Estimates from a network trained on simulations for real and hypothetical materials (not first-principles results)

When hexagonal PdCu₇Sr₄Ba₂₄ [#191] is calculated with ML-r²SCAN, the energy of the lowest plasmon mode is 6.0 eV. When monoclinic In₃Pt₂Ca₂Ge [#8] is calculated with ML-r²SCAN, the energy of the lowest plasmon mode is 12.7 eV. We ran ML-r²SCAN on tetragonal ordered Hf₀.₅Zr₀.₅Ga [#119] and found that its energy of the lowest plasmon mode is 16.3 eV. We ran ML-r²SCAN on orthorhombic Ag₃ZnBa₁₂ [#63] and found that its energy of the lowest plasmon mode is 6.5 eV. When Pd3IrSn3Ge [R3] is calculated with ML-r²SCAN, the energy of the lowest plasmon mode is 15.5 eV. When tetragonal In₂Mg₂Ba [#139] is calculated with ML-r²SCAN, the energy of the lowest plasmon mode is 10.1 eV. When cubic La₂Pd₃S₂ [#199] is calculated with ML-r²SCAN, the energy of the lowest plasmon mode is 12.8 eV. We ran ML-r²SCAN on tetragonal Co₄CuHf₃ [#123] and found that its energy of the lowest plasmon mode is 15.9 eV. When tetragonal Ca₄La₃ [#139] is calculated with ML-r²SCAN, the energy of the lowest plasmon mode is 8.9 eV. When hexagonal V₅AlZn₂Sr₄ [#187] is calculated with ML-r²SCAN, the energy of the lowest plasmon mode is 10.8 eV. When rhombohedral V₃FeO₄ [#166] is calculated with ML-r²SCAN, the energy of the lowest plasmon mode is 8.3 eV. When cubic PbHf₃ [#221] is calculated with ML-r²SCAN, the energy of the lowest plasmon mode is 16.4 eV. When Y4BaN5 [I4] is calculated with ML-r²SCAN, the energy of the lowest plasmon mode is 3.0 eV. We ran ML-r²SCAN on monoclinic Ni₂Cu₄Y₂La [#6] and found that its energy of the lowest plasmon mode is 12.5 eV. We ran ML-r²SCAN on rhombohedral Ba₆Sr₃Ge₂BiPd₂₄ [#160] and found that its energy of the lowest plasmon mode is 9.3 eV. When tetragonal ThPd₃Y₄ [#123] is calculated with ML-r²SCAN, the energy of the lowest plasmon mode is 11.6 eV. When orthorhombic Sn₂Ni₅AlNbTi₃ [#65] is calculated with ML-r²SCAN, the energy of the lowest plasmon mode is 16.2 eV. When tetragonal Zn₄Ir₂Cu [#139] is calculated with ML-r²SCAN, the energy of the lowest plasmon mode is 14.2 eV. When triclinic Ni₉Cr₂Si [#1] is calculated with ML-r²SCAN, the energy of the lowest plasmon mode is 15.4 eV. We ran ML-r²SCAN on orthorhombic NiFeZr₂ [#38] and found that its energy of the lowest plasmon mode is 15.5 eV. We ran ML-r²SCAN on orthorhombic InZn₈Pd₄ [#25] and found that its energy of the lowest plasmon mode is 12.1 eV. We ran ML-r²SCAN on Ti7Ni2RuPt4 [P-6m2] and found that its energy of the lowest plasmon mode is 12.6 eV. When orthorhombic Mg₁₂Zr₄BiAs₄Rh₃ [#65] is calculated with ML-r²SCAN, the energy of the lowest plasmon mode is 15.4 eV. We ran ML-r²SCAN on Ta6SiAu2 [P-62m] and found that its energy of the lowest plasmon mode is 19.3 eV. We ran ML-r²SCAN on WPt7 [I4/mmm] and found that its energy of the lowest plasmon mode is 23.4 eV. We ran ML-r²SCAN on orthorhombic PdAg₅Au₆ [#65] and found that its energy of the lowest plasmon mode is 18.6 eV. We ran ML-r²SCAN on monoclinic Pt₆Ag₂ZnLa₆ [#15] and found that its energy of the lowest plasmon mode is 11.3 eV. When Ni2VPb [Cmmm] is calculated with ML-r²SCAN, the energy of the lowest plasmon mode is 14.3 eV. We ran ML-r²SCAN on tetragonal ordered Ba₂.₅Ca₀.₅Zn₂ [#123] and found that its energy of the lowest plasmon mode is 8.2 eV. We ran ML-r²SCAN on monoclinic Ni₂FeGd [#8] and found that its energy of the lowest plasmon mode is 11.8 eV. When orthorhombic In₃LaSr₂ [#65] is calculated with ML-r²SCAN, the energy of the lowest plasmon mode is 10.6 eV. When Ti2Pd3Pt [Cmmm] is calculated with ML-r²SCAN, the energy of the lowest plasmon mode is 10.6 eV.